Estimates, from a fitted model

ML-estimated E_g [eV]:
Bi4 Cl1 O8 Ru1 Sr1 1.49
Cd2 O8 Sr3 3.19
KGa$_{0.2}$In$_{0.8}$Se$_2$ 2.46
Ag1 Bi1 Fe1 Se3 0.49
Ce$_{0.04}$In$_{0.96}$GaCuS$_{3.5}$ 1.97
AgBi$_{0.8}$Sc$_{0.2}$S$_2$ 0.96
Cu2 Ge1 K2 S4 2.51
Cr5 F6 2.26
Ni1 O3 Ta1 2.71
Cu1 P2 Te6 Yb1 0.55
In2 O2 S2 Sr1 2.84
Fe1 Ga1 O6 Te1 2.60
As1 Dy2 Rb1 S7 2.44
Cl3 Cs1 Sr1 7.78
Rb2Dy6ZnSi3S17 3.02
Hg3Se2F2 2.37
Cr2 Cs2 S5 1.25
Al3SbP2 1.85
Co1 Hg1 Mn1 O7 Se1 2.04
Be1 Cu2 S4 Sn1 1.73
Tm$_{0.9}$Er$_{0.1}$Cu$_3$Te$_3$ 0.31
Na7 Nb1 O11 V2 3.48
Fe1 Li1 O4 Zn2 2.57
Cs$_{0.05}$Rb$_{0.95}$CdCO$_3$F 5.09